ML estimates for possibly hypothetical materials (not first-principles results).

ML-r2SCAN meta-GGA gives the Sn–Ti exchange defect in O28 Sn1 Ti8 Zr5 (space group P1, #1) (charge: 0) an energy to exchange two nearby atoms of -0.17 eV.
ML-r2SCAN+rVV10 with HSE06 band edges predicts that the CaTi2O4(001)/SrNiF6(11-20) interface (remark: this method failed a lab check) has an electron barrier of 0.54 eV.